Estimates, from a fitted model

For each compound: ML-estimated polycrystalline Young's modulus [gigapascals]; ML-estimated formation enthalpy [eV/atom]; ML-estimated volume per atom [Å³]
TiZn<sub>0.1</sub>B<sub>1.87</sub>: 505 -1.0 8.95
Ge0.95Si0.05O2: 96 -2.0 12.64
Ag<sub>2</sub>Se<sub>0.9</sub>S<sub>0.1</sub>: 32.5 -0.12 20.3
Sr<sub>2</sub>PdCl<sub>2</sub>O<sub>2</sub>: 90 -2.4 18.40
B<sub>4</sub>Si: 318 -0.05 9.71
BeNi3Cl: 107 -0.53 12.49